Estimates for ideal, clean interfaces

tetragonal CoSn2(101)/fcc Pt(100); estimated r²SCAN+rVV10; work of separation 3.4 J/m²
Fm-3m Pd(111) on P42/mnm MnF2(100); estimated r²SCAN+rVV10 (remark: this method failed a lab check: work of separation); work of separation 0.63 J/m²
cubic Cu3Au(110)/rhombohedral ZnPtF6(01-12); estimated r²SCAN+rVV10 (remark: this method failed a lab check: work of separation); work of separation 1.14 J/m²
Re(0001)/Cu2O(111); estimated r²SCAN+rVV10 (remark: this method failed a lab check: a work of adhesion's change between two substrates); work of separation 2.89 J/m²